an ML model of a dielectric-dependent hybrid + SOC gives the β-Al₀.₇₅In₀.₅Ga₀.₇₅O₃/β-Al₀.₂₅In₀.₅Ga₁.₂₅O₃ heterojunction on β-Ga₂O₃(2̄01) (remark: this method failed a lab check) a CBO (β-Al₀.₂₅In₀.₅Ga₁.₂₅O₃ − β-Al₀.₇₅In₀.₅Ga₀.₇₅O₃) of -0.24 eV. an ML model of a dielectric-dependent hybrid + SOC gives the SrTiO₃/CaHfO₃ heterojunction on PbHfO₃(001) (remark: this method failed a lab check) a CBO (CaHfO₃ − SrTiO₃) of 2.51 eV.